crystal; symmetry; system; theory; remark; result
Na₃Be₂ZnP₃; Cmcm; (0 2 1) surface, from the bulk band edges; ML-r2SCAN+rVV10; -; valence band maximum below the vacuum level 3.7 eV
RbPSO₅; P-1; -; ML-r²SCAN; -; total (electronic + ionic) dielectric constant 5.2
Zn₁₆NbSi₁₅O₄₈; P1; -; ML-r2SCAN+U; -; mean linear CTE at 300 K 5 ppm/°C
amorphous Al49Ba29B17S5 oxide; -; -; ML-r2SCAN+rVV10; a learned potential made the glass; volumetric mass density 3.7 g/cc